Output of a DFT surrogate for possibly hypothetical materials (not first-principles results):

Within ML-r2SCAN+rVV10, monoclinic C11H16O8 in P2_1/c, monoclinic is found to have a shear modulus of 7.6 GPa. tetragonal Ag2CaSiTe4 in I-4, tetragonal was studied in ML-r2SCAN+rVV10, where its shear modulus equals 6.9 GPa. Within ML-r2SCAN meta-GGA, monoclinic barium radium iridium oxide Ba8Ra4Ir9O30 in P2_1/c, monoclinic is found to have a shear modulus of 39.2 GPa. orthorhombic potassium silver phosphide K3Ag3P2 in C222_1, orthorhombic was studied in ML-r2SCAN+rVV10, where its shear modulus equals 14.2 GPa.